Predictions of a model fitted to DFT for materials that may not exist.

Y3B6Ir21Pd20Rh6 (Cm)
functional: ML-r2SCAN
volume-normalised absorption cross-section of a small spherical particle in water over 400–700 nm: 12.5 μm²/μm³

lead(001) bonded to niobium monoboride (111)
functional: ML-r2SCAN+rVV10
remark: this method failed a lab check
metal–substrate work of adhesion Wa (not exceeding 2σ_metal): 0.93 J m-2